We used a machine-learned model to estimate what the named method would give for every value below; these are not calculations or measurements. Some random noise has been added.

For interstitial Fe in the first coordination shell of Co on the Si sublattice in SiGe (F-43m), the pair binding strength (energy by which the neutral pair lies below its separate neutral constituents) at the estimated HSE06 level of theory is 1.80 eV.
We consider the first-neighbour pair formed by the Pd_Si substitutional defect and the Ba-on-Ge substitution in SiGe (remark: all defects neutral), for which the estimated HSE06 defect-pair binding energy is 2.12 eV.
The estimated HSE06 sequential binding energy (energy with which the preformed neutral cluster holds one further neutral interstitial) for the defect in Si made by adding the F_i defect to a vacant site bordered by three Bi in substitutional positions is 2.41 eV.
Applied to Zn at an interstitial site adjacent to Cr on a host lattice site in Si, estimated HSE06 gives the binding energy (separated minus paired, all defects neutral) as 3.6 eV.
The estimated HSE06 data give the pair binding energy for Si (Fd-3m) with Ta at an interstitial site sitting right next to the Sc_i defect (remark: all defects neutral) as 1.4 eV.
